Within ML-r2SCAN, amorphous SiO2/HfO2 with a dipole layer of Be oxide (remark: a learned potential made the glass; this method failed a lab check; the HfO2 is largely crystalline) is found to have a ΔVT of 0.05 V. a-Sn0.59Hf0.21Si0.2O2 was studied in ML-r2SCAN+rVV10 (remark: a learned potential made the glass), where its Young's modulus equals 114 GPa.